Machine-learning estimates, not calculations

compound  symmetry  system  theory  remark  (+/0) donor level above the valence band [eV]
h-BN  P63/mmc  Sc on B's site next to Ta on B's site  surrogate HSE06  shallow levels aren't counted  3.15